Estimates for ideal, clean interfaces

With surrogate r2SCAN+rVV10, we obtain for P-4m2 Si3Ge(110) [diamond structure (100)] on P21/c Ca3WO6(010) an interface separation energy of 1.55 J/m².

Calculations on Sb₂Se₃(100) with a Zn(0001) overlayer with surrogate r2SCAN+rVV10 (remark: this method failed a lab check: work of separation) yield an interface separation energy of 0.36 J/m².

With surrogate r2SCAN+rVV10, we obtain for Ibam SiS2(010) on Cmc21 SrBi2Ta2O9(100) an interface separation energy of 0.32 J/m².

With surrogate r2SCAN+rVV10, we obtain for P4/mbm Ta3B2(110) on R3c ZnSnO3(11-20) (remark: this method failed a lab check: work of separation) an interface separation energy of 4.17 J/m².

With surrogate r2SCAN+rVV10, we obtain for KErTe₂(101̄4) with a rhombohedral LaAlO₃(101̄4) overlayer an interface separation energy of 0.97 J/m².

Calculations on ZnGa₂O₄(110) with a NaBr(110) overlayer with surrogate r2SCAN+rVV10 yield an interface separation energy of 0.67 J/m².

With surrogate r2SCAN+rVV10, we obtain for K₃OI(100) with a HfH₂(101) overlayer (remark: this method failed a lab check: work of separation) an interface separation energy of 1.01 J/m².

Calculations on BaAgP(101̄0) with an AlSb(110) overlayer with surrogate r2SCAN+rVV10 yield an interface separation energy of 0.87 J/m².

With surrogate r2SCAN+rVV10, we obtain for Sm₂O₂S(0001) with a LuPd(100) overlayer (remark: this method failed a lab check: work of separation) an interface separation energy of 2.13 J/m².

With surrogate r2SCAN+rVV10, we obtain for Zr₂Ni(211) with a MgAg(110) overlayer an interface separation energy of 2.59 J/m².

Calculations on the Ca(001)/HfSi(210) interface with surrogate r2SCAN+rVV10 (remark: this method has passed no lab check, and failed one on pairs that react) yield a work of interfacial separation per unit area of 1.74 J/m².

With surrogate r2SCAN+rVV10, we obtain for P42/mnm MoO2(100) on P63/mmc Er(0001) an interface separation energy of 4.44 J/m².

Calculations on Im-3m Nb(110) on P63/mmc Co(10-11) with surrogate r2SCAN+rVV10 yield an interface separation energy of 4.68 J/m².

Calculations on Ni₃Si(110) with a Zr₂Ni(211) overlayer with surrogate r2SCAN+rVV10 yield an interface separation energy of 4.84 J/m².

With surrogate r2SCAN+rVV10, we obtain for Nd(0001) with a Cr₅B₃(112) overlayer an interface separation energy of 3.55 J/m².

Calculations on MoP₂(010) with a ZrGe(001) overlayer with surrogate r2SCAN+rVV10 yield an interface separation energy of 1.72 J/m².

With surrogate r2SCAN+rVV10, we obtain for AgInTe₂(001) with a Ba₂PbO₄(001) overlayer an interface separation energy of 0.52 J/m².

With surrogate r2SCAN+rVV10, we obtain for P4/mmm Ba2Nb5O9(001) on I4/mcm W2B(211) an interface separation energy of 2.02 J/m².

With surrogate r2SCAN+rVV10, we obtain for I4/mcm Co2B(110) on Fm-3m Rb2PbCl6(111) (remark: this method failed a lab check: work of separation) an interface separation energy of 2.16 J/m².

With surrogate r2SCAN+rVV10, we obtain for Cmcm ZrSi2(010) on I41/a AgTcO4(001) (remark: this method failed a lab check: work of separation) an interface separation energy of 2.9 J/m².

With surrogate r2SCAN+rVV10, we obtain for P-3m1 SrMg2Sb2(0001) on R-3m NaYS2(0001) an interface separation energy of 0.52 J/m².

Calculations on CsAu(100) with a Pd₃Sn(100) overlayer with surrogate r2SCAN+rVV10 (remark: this method failed a lab check: work of separation) yield an interface separation energy of 1.47 J/m².

Calculations on NbB(010) with a Pd₁₃Te₃(100) overlayer with surrogate r2SCAN+rVV10 yield an interface separation energy of 5.15 J/m².

Calculations on ferroelectric orthorhombic ZrO₂(110) with a Ni₃Si(100) overlayer with surrogate r2SCAN+rVV10 (remark: this method failed a lab check: work of separation) yield an interface separation energy of 2.17 J/m².